# Neural-network predictions for real and hypothetical materials

## Au2AgGe in Cmmm
ML-DFT (r2SCAN) results
plasma frequency: 6.7 eV

## Sr3CaFe4Co4Ge8 in Amm2
ML-DFT (r2SCAN) results
plasma frequency: 1.6 eV

## Ti2NbO3 in Cmmm
ML-DFT (r2SCAN) results
plasma frequency: 4.1 eV

## Hf2MgV14Ge7N10 in P3m1
ML-DFT (r2SCAN) results
plasma frequency: 2.8 eV

## Mn3MgP in Pm-3m
ML-DFT (r2SCAN) results
plasma frequency: 2.8 eV

## CoCu5Pt6 in Immm
ML-DFT (r2SCAN) results
plasma frequency: 5.1 eV

## ScTl3 in P6_3/m
ML-DFT (r2SCAN) results
plasma frequency: 4.5 eV

## Zr3Cu5ZnIn in R3m
ML-DFT (r2SCAN) results
plasma frequency: 2.9 eV

## Li3LaBi2 in P-3m1
ML-DFT (r2SCAN) results
plasma frequency: 0.4 eV

## Ta2CoAs2P2 in I4mm
ML-DFT (r2SCAN) results
plasma frequency: 3.5 eV

## Sc2Ti2In5GaPt4Rh2 in F-43m
ML-DFT (r2SCAN) results
plasma frequency: 2.2 eV

## Pt13Ag3 in Amm2
ML-DFT (r2SCAN) results
plasma frequency: 5.1 eV

## LiTaNb2 in Cmme
ML-DFT (r2SCAN) results
plasma frequency: 4.9 eV

## Zr3Zn2Al in Cmmm
ML-DFT (r2SCAN) results
plasma frequency: 3.2 eV

## Hf2ZnGa3 in Cmmm
ML-DFT (r2SCAN) results
plasma frequency: 5.2 eV

## Y4Ge2N in I4/mmm
ML-DFT (r2SCAN) results
plasma frequency: 2.5 eV

## Ti2W in P31m
ML-DFT (r2SCAN) results
plasma frequency: 3.4 eV

## Hf6NS in R-3
ML-DFT (r2SCAN) results
plasma frequency: 2.4 eV

## Ta12Cr3Ni3Pd4 in R3m
ML-DFT (r2SCAN) results
plasma frequency: 2.1 eV

## Zr2Cu2Fe15 in R-3m
ML-DFT (r2SCAN) results
plasma frequency: 3.5 eV

## Rh7Sb in Fm-3m
ML-DFT (r2SCAN) results
plasma frequency: 5.8 eV

## Mg2ZrPd2 in Cmmm
ML-DFT (r2SCAN) results
plasma frequency: 5.3 eV

## Y4Pt3Ga16 in P4/mmm
ML-DFT (r2SCAN) results
plasma frequency: 3.4 eV

## Y2ScFeSn4 in P4/mmm
ML-DFT (r2SCAN) results
plasma frequency: 3.3 eV